Estimated by a model fitted to DFT

compound  space group  system  functional  remark  result
m-ZrO2  -  W(Zr)-Ge(Zr) associate  estimated HSE  shallow levels aren't counted  transition level above valence band (+3/+2) 0.16 eV
CuAu-type In0.5Ga0.5As  -  N(i)-Te(As) associate, ordered alloy  ML-HSE  shallow levels aren't counted  transition level above valence band (+1/0) 0.03 eV
anatase TiO2  -  Cl(O)-B(Ti) associate  ML-estimated HSE  shallow levels aren't counted  transition level above valence band (+2/0) 1.44 eV
CaF2  Fm-3m  interstitial Ca next to interstitial Cu  estimated HSE  shallow levels aren't counted  transition level above valence band (0/-1) 9.36 eV
zinc-blende GaSb  F-43m  Cd on Ga's site next to Zn on Ga's site  ML-estimated HSE  shallow levels aren't counted  transition level above valence band (-1/-2) 0.2 eV
hexagonal La2O3  P-3m1, no. 164  C(O)-Ba(La) associate  ML-estimated HSE  shallow levels aren't counted  transition level above valence band (+1/0) 3.18 eV
monoclinic HfO2  P2_1/c, no. 14  W(Hf)-Te(O) associate  estimated HSE  shallow levels aren't counted  transition level above valence band (0/-1) 4.49 eV
wurtzite GaN  P63mc  Lu on Ga's site next to interstitial F  estimated HSE  shallow levels aren't counted  transition level above valence band (+1/0) 0.58 eV
4H-SiC  -  Lu(C)-Cl(C) associate  ML-predicted HSE  shallow levels aren't counted  transition level above valence band (-1/-2) 3.11 eV
corundum (Al2O3)  -  Cu(i)-Ti(Al) associate  ML-predicted HSE  shallow levels aren't counted  transition level above valence band (0/-2) 7.6 eV
ZnO  -  Zn(O)-F(O) associate  ML-predicted HSE  shallow levels aren't counted  transition level above valence band (+2/+1) 1.49 eV
ZnTe  -  Li(i)-Cl(Te) associate  surrogate HSE  shallow levels aren't counted  transition level above valence band (+2/0) 1.38 eV
AlN  -  Ta(Al)-Cl(N) associate  ML-HSE  shallow levels aren't counted  transition level above valence band (+3/+2) 2.75 eV
monoclinic Ga2O3  -  V(Ga)-I(O) associate  surrogate HSE  shallow levels aren't counted  transition level above valence band (0/-2) 2.55 eV
bixbyite In2O3  -  S(O)-Al(In) associate  ML-estimated HSE  shallow levels aren't counted  transition level above valence band (+2/0) 1.75 eV
cubic BAs  F-43m  As on B's site next to N on As's site  ML-predicted HSE  shallow levels aren't counted  transition level above valence band (0/-1) 1.61 eV
InGaZnO4  P2/m  Sc on Ga's site next to interstitial O, an ordered alloy  surrogate HSE  shallow levels aren't counted  transition level above valence band (+1/0) 0.74 eV
MgO  -  S(O)-Cd(Mg) associate  ML-estimated HSE  shallow levels aren't counted  transition level above valence band (+4/+2) 0.12 eV
C  Fd-3m, no. 227  substitutional vanadium impurity complexed with a substitutional Al impurity  ML-estimated HSE  shallow levels aren't counted  transition level above valence band (+2/+1) 0.47 eV
cubic Sc2O3  Ia-3, no. 206  Y(Sc)-As(O) associate  ML-HSE  shallow levels aren't counted  transition level above valence band (0/-1) 2.7 eV
cubic Y2O3  Ia-3  Al on Y's site next to interstitial C  ML-estimated HSE  shallow levels aren't counted  transition level above valence band (-1/-2) 4 eV
BN  F-43m  K on B's site next to S on N's site  ML-estimated HSE  shallow levels aren't counted  transition level above valence band (0/-1) 2.16 eV
sinoite (Si2N2O)  -  Na(Si)-Al(Si) associate  ML-estimated HSE  shallow levels aren't counted  transition level above valence band (0/-1) 1.44 eV
2H-MoS2  -  Li(i)-Ti(Mo) associate  surrogate HSE  shallow levels aren't counted  transition level above valence band (0/-1) 0.19 eV